Surrogate-model predictions

According to ML-predicted r2SCAN+rVV10, CaCrO4 (100) (I41/amd) on RbLaO2 (0001) (R-3m) has a W_sep of 0.5 J/m2.
At the ML-predicted r2SCAN+rVV10 level, P63/mmc Er(0001) on Pnma Sr2Si(010) (remark: this method failed a lab check: work of separation) shows a W_sep of 1.65 J/m2.
At the ML-predicted r2SCAN+rVV10 level, Ti3AlC2 (0001) (P63/mmc) on Ir2P (100) (Fm-3m) shows a W_sep of 6.21 J/m2.
At the ML-predicted r2SCAN+rVV10 level, TaB (010) (Cmcm) on Nb2B3 (010) (Cmcm) shows a W_sep of 7.47 J/m2.